Surrogate-model predictions

compound, symmetry, system, functional, result
wurtzite BeO, -, vacancy-assisted P on O sites (with V_O) carrying total charge +1, estimated HSE06, kinetic barrier to long-range diffusion 2.84 eV
Si, Fd-3m, "Sn_Si with a neighbouring V_Si, q = +1, diamond-cubic", ML-r2SCAN, migration barrier 1.71 eV